crystal; space group; case; theory; remark; result
a-Zr29.6Ga4.4O65.9; -; -; ML-r2SCAN meta-GGA; a learned potential made the glass; static dielectric constant 22.5
Co8Ni5Pd2Pt5; #2; -; ML-r2SCAN meta-GGA; -; estimated band gap 0.00 eV
dimagnesium titanate (Mg2TiO4); #62; pair of Mg_Ti and Ti_Mg antisite defects, charge: 0; ML-r2SCAN meta-GGA; -; energy to exchange two nearby atoms 2.30 eV
Ba2Cu4GaGe3; P-4m2; -; ML-r2SCAN meta-GGA; -; plasma frequency 4.58 eV